Estimates for ideal, clean interfaces

According to surrogate r²SCAN+rVV10, Fe3O4(110)/TaN(11-20) [P-6m2] has a work of separation of 2.89 J m⁻².
At the surrogate r²SCAN+rVV10 level, IrGe(001)/BaSnO3(100) (remark: this method failed a lab check: work of separation) shows a work of separation of 1.47 J m⁻².
At the surrogate r²SCAN+rVV10 level, Ni2Si(001)/FeP2(001) (remark: this method failed a lab check: work of separation) shows a work of separation of 3.64 J m⁻².
At the surrogate r²SCAN+rVV10 level, the Sr(111)/HfSi(111) interface (remark: this method has passed no lab check, and failed one on pairs that react) shows a work of separation of 1.62 J m⁻².
According to surrogate r²SCAN+rVV10, TiH2(112)/Te2SO7(010) (remark: this method failed a lab check: work of separation) has a work of separation of 0.8 J m⁻².
At the surrogate r²SCAN+rVV10 level, NbSe3(001)/NiSi(001) shows a work of separation of 1.82 J m⁻².
At the surrogate r²SCAN+rVV10 level, Fm-3m InTe(100) on Fm-3m ZrN(100) shows a work of separation of 1.18 J m⁻².
According to surrogate r²SCAN+rVV10, Nb(110)/Zr2Si(211) has a work of separation of 4.1 J m⁻².
At the surrogate r²SCAN+rVV10 level, the Zn(0001)/Zr-terminated CaZrO3(010) interface (remark: this method failed a lab check: a work of adhesion's change between two substrates) shows a work of separation of 0.81 J m⁻².
At the surrogate r²SCAN+rVV10 level, Ni3B(001)/Cu(100) shows a work of separation of 4.03 J m⁻².
At the surrogate r²SCAN+rVV10 level, Nb4AlC3(0001)/Hf(0001) shows a work of separation of 4.81 J m⁻².
At the surrogate r²SCAN+rVV10 level, TiSi2(010) [Cmcm]/Pd3Sn(100) shows a work of separation of 4.15 J m⁻².